Surrogate-model predictions

Task: estimate the estimated HSE06 hybrid DFT result for $\mathrm{Ca_{Ga}}$-$\mathrm{F_{i}}$ in beta-Ga$_{2}$O$_{3}$.
Answer: binding energy (positive if bound) for $\mathrm{Ca_{Ga}}^{0}$ + $\mathrm{F_{i}}^{1+}$ ⇌ ($\mathrm{Ca_{Ga}}$–$\mathrm{F_{i}}$)$^{1+}$ 1.03 eV

Q: What does ML-estimated HSE06 hybrid DFT give for Hf on Ga's site next to interstitial Li in zinc-blende GaAs in F-43m?
A: The binding energy (positive if bound) for $\mathrm{Hf_{Ga}}^{1+}$ + $\mathrm{Li_{i}}^{1+}$ + 2 e⁻ ⇌ ($\mathrm{Hf_{Ga}}$–$\mathrm{Li_{i}}$)$^{0}$ is -0.01 eV.

Q: What does ML-predicted HSE06 hybrid DFT give for $\mathrm{S_{N}}$-$\mathrm{Zr_{Ga}}$ in hexagonal GaN?
A: The binding energy (positive if bound) for $\mathrm{S_{N}}^{1+}$ + $\mathrm{Zr_{Ga}}^{1+}$ ⇌ ($\mathrm{S_{N}}$–$\mathrm{Zr_{Ga}}$)$^{2+}$ is -0.73 eV.

Q: What does surrogate HSE06 hybrid DFT give for $\mathrm{Cl_{O}}$-$\mathrm{N_{i}}$ in baddeleyite (ZrO$_{2}$)?
A: The binding energy (positive if bound) for Fermi level at the host's own trapped hole's level is -0.74 eV.